{"formula": "NiSiAsP₂", "sg": "#8", "xc": "ML-r2SCAN meta-GGA", "bulk modulus [GPa]": 114}